Properties predicted by machine learning for materials that may not exist (not simulated directly):

Q: What does ML-r2SCAN+rVV10 with HSE06 band edges give for the K(110)/La<sub>2</sub>SiO<sub>5</sub>(010) contact (remark: this method failed a lab check)?
A: The electron Schottky barrier is 1.34 eV.

Task: estimate the ML-r2SCAN+rVV10 result for non-crystalline Si0.526C0.474:H (24 at.% H, 2.379 g/cm3) (remark: a learned potential made the glass).
Answer: tensile modulus 184 GPa

Q: What does ML-r2SCAN give for the (0001) face of Cu<sub>2</sub>HgSn<sub>2</sub>O<sub>4</sub> (P-3m1, no. 164)?
A: The work function φ is 4.79 eV.

Task: estimate the ML-r2SCAN with HSE06 band edges result for Co at the Ti position (CoTi) in Sr<sub>2</sub>TiO<sub>4</sub> (P2<sub>1</sub>/c, no. 14) (remark: further charges may be stable).
Answer: (0/−) CTL above the VBM 2.86 eV

Task: estimate the ML-HSE06+SOC result for Cd<sub>0.5</sub>Hg<sub>0.5</sub>Te/Hg<sub>0.125</sub>Cd<sub>0.875</sub>Se<sub>0.0625</sub>Te<sub>0.9375</sub>, (001) orientation, at the in-plane lattice constant of CdTe (remark: this method failed a lab check).
Answer: conduction band offset (Hg<sub>0.125</sub>Cd<sub>0.875</sub>Se<sub>0.0625</sub>Te<sub>0.9375</sub> relative to Hg<sub>0.5</sub>Cd<sub>0.5</sub>Te) 0.36 eV

Q: What does ML-r2SCAN+rVV10 give for a-Ge–Si–Se (25 at.% Ge, 13 at.% Si and 62 at.% Se) (remark: a learned potential made the glass)?
A: The material density is 3.99 g/cc.

Q: What does ML-r2SCAN give for Ta<sub>4</sub>Ti<sub>13</sub>Ge<sub>4</sub> (Pmm2, no. 25)?
A: The estimated energy band gap is 0.00 eV.

Q: What does ML-r2SCAN give for Rb2C2O4 (P21/c)?
A: The G is 11.2 GPa.

Q: What does ML-r2SCAN give for Sc<sub>4</sub>PtTe (P4<sub>2</sub>/mcm, no. 132)?
A: The bulk modulus K is 80 GPa.

Task: estimate the ML-HSE06 result for a-Ge–As–Te–Se (18 at.% Ge, 42 at.% As, 14 at.% Te and 26 at.% Se) (remark: a learned potential made the glass).
Answer: estimated E<sub>g</sub> excluding tail states 1.69 eV

Task: estimate the ML-r2SCAN result for Mg<sub>4</sub>Cu<sub>2</sub>NiAg<sub>3</sub> (P4/mmm, no. 123).
Answer: bulk modulus K 84 GPa

Q: What does ML-r2SCAN give for N in W at 650 K?
A: The Gibbs free energy of grain boundary segregation is -2.83 eV.

Q: What does ML-r2SCAN+rVV10 give for the (011) face of ordered Ga<sub>1.125</sub>Al<sub>0.875</sub>O<sub>3</sub> (Pm, no. 6)?
A: The ionization energy is 7.57 eV.

Q: What does ML-r2SCAN+rVV10 with HSE06 band edges give for Cmce Ga(001) on I4/mmm Ba4Sb2O(001) (remark: this method failed a lab check)?
A: The electron Schottky barrier is 0.40 eV.

Task: estimate the ML-r2SCAN result for a neutral Mn vacancy defect (VMn) in MnHfAs (R-3, no. 148) (Mn-rich).
Answer: E<sub>f</sub> 0.31 eV

Task: estimate the ML-r2SCAN+rVV10 result for a-Zn<sub>0.58</sub>Al<sub>0.19</sub>Nb<sub>0.17</sub>Ga<sub>0.06</sub>O<sub>x</sub> (remark: a learned potential made the glass).
Answer: E<sub>form</sub> -2.24 eV atom⁻¹